Machine-learning estimates, not calculations

{"formula": "tetragonal germanium dioxide", "case": "aluminum-cadmium pair (Al_{Ge}–Cd_{Ge})", "xc": "ML-estimated hybrid DFT (HSE06)", "binding energy (positive if they attract) (Al_Ge(0) + Cd_Ge(0) → Al_Ge–Cd_Ge(0)) [eV]": 0.76}
{"formula": "cubic cadmium telluride", "case": "fluorine-sodium pair (F_{Te}–Na_{Cd})", "xc": "ML-estimated hybrid DFT (HSE06)", "binding energy (positive if they attract) (F_Te(+1) + Na_Cd(-1) → F_Te–Na_Cd(0)) [eV]": 1.04}
{"formula": "cubic indium phosphide", "sg": "F-43m", "case": "gallium-nitrogen pair (Ga_{P}–N_{P})", "xc": "estimated hybrid DFT (HSE06)", "binding energy (positive if they attract) (Fermi level at the valence band's top) [eV]": 0.36}
{"formula": "baddeleyite-type hafnium oxide", "case": "niobium-carbon pair (Nb_{Hf}–C_{i})", "xc": "ML-predicted hybrid DFT (HSE06)", "binding energy (positive if they attract) (between neutral defects) [eV]": 1.13}
{"formula": "β-Ga2O3", "sg": "C2/m", "case": "Mo on Ga's site next to Si on Ga's site", "xc": "ML-predicted hybrid DFT (HSE06)", "binding energy (positive if they attract) (Mo_Ga(0) + Si_Ga(+1) → Mo_Ga–Si_Ga(+1)) [eV]": 0}
{"formula": "alpha-quartz SiO2", "sg": "P3221", "case": "interstitial C next to interstitial Li", "xc": "estimated hybrid DFT (HSE06)", "binding energy (positive if they attract) (between neutral defects) [eV]": 3.95}
{"formula": "h-boron nitride", "sg": "P63/mmc", "case": "carbon-rhenium pair (C_{B}–Re_{B})", "xc": "estimated hybrid DFT (HSE06)", "binding energy (positive if they attract) (C_B(0) + Re_B(0) → C_B–Re_B(0)) [eV]": 1}
{"formula": "2H-WSe2", "sg": "P63/mmc", "case": "N on Se's site next to interstitial Cr", "xc": "ML-predicted hybrid DFT (HSE06)", "binding energy (positive if they attract) (N_Se(-1) + Cr_i(+1) → N_Se–Cr_i(0)) [eV]": 0.86}
{"formula": "β-silicon nitride", "sg": "P63/m", "case": "iron-niobium pair (Fe_{Si}–Nb_{Si})", "xc": "ML-hybrid DFT (HSE06)", "binding energy (positive if they attract) (Fe_Si(-2) + Nb_Si(-1) → Fe_Si–Nb_Si(-3)) [eV]": -0.37}
{"formula": "CuAu-type In0.5Ga0.5As", "case": "aluminum-nickel pair (Al_{In}–Ni_{i}), compositionally ordered alloy", "xc": "estimated hybrid DFT (HSE06)", "binding energy (positive if they attract) (Al_In(0) + Ni_i(0) → Al_In–Ni_i(0)) [eV]": 0.11}
{"formula": "α-alumina", "sg": "R-3c", "case": "lithium-cobalt pair (Li_{Al}–Co_{i})", "xc": "estimated hybrid DFT (HSE06)", "binding energy (positive if they attract) (Li_Al(0) + Co_i(+3) → Li_Al–Co_i(+3)) [eV]": 1.69}
{"formula": "wurtzite AlN", "sg": "P63mc", "case": "Cl on N's site next to Ti on Al's site", "xc": "estimated hybrid DFT (HSE06)", "binding energy (positive if they attract) (Fermi level at the valence band's top) [eV]": -1.12}
{"formula": "3C-silicon carbide", "case": "boron-tin pair (B_{Si}–Sn_{Si})", "xc": "estimated hybrid DFT (HSE06)", "binding energy (positive if they attract) (Fermi level at the valence band's top) [eV]": 0.22}
{"formula": "alpha-gallium nitride", "case": "chlorine-fluorine pair (Cl_{N}–F_{N})", "xc": "estimated hybrid DFT (HSE06)", "binding energy (positive if they attract) (Fermi level at mid-gap) [eV]": -1.41}
{"formula": "rhombohedral lanthanum aluminate", "case": "molybdenum-titanium pair (Mo_{La}–Ti_{Al})", "xc": "ML-hybrid DFT (HSE06)", "binding energy (positive if they attract) (Mo_La(-2) + Ti_Al(0) → Mo_La–Ti_Al(-2)) [eV]": 0.52}
{"formula": "zinc-blende AlAs", "sg": "F-43m", "case": "Na on Al's site next to Na on Al's site", "xc": "surrogate hybrid DFT (HSE06)", "binding energy (positive if they attract) (Fermi level at the valence band's top) [eV]": 0.63}